# Values estimated by a neural network for materials that may not exist (not simulated directly)

Sr2Ta4Al2Zn2Ga3 [C2/m]
functional: ML-r2SCAN meta-GGA
hyperbolic bandwidth: 0.000 eV